Estimates for ideal, clean interfaces

{"formula": "tetragonal CuBSe2(110) with a rhombohedral KDyS2(10-14) overlayer", "xc": "ML-estimated r2SCAN+rVV10", "work of separation [J/m²]": 0.4}
{"formula": "P63/mmc Ti3AlC2(0001) on P63/mmc RhTe(10-10)", "xc": "ML-estimated r2SCAN+rVV10", "work of separation [J/m²]": 3.5}
{"formula": "ZrSi2-type HfGe2(001) with a bcc Na(100) overlayer", "xc": "ML-estimated r2SCAN+rVV10", "work of separation [J/m²]": 1}
{"formula": "Pm-3n Mo3Ge(100) on Cmcm TiSi2(010)", "xc": "ML-estimated r2SCAN+rVV10", "work of separation [J/m²]": 4.6}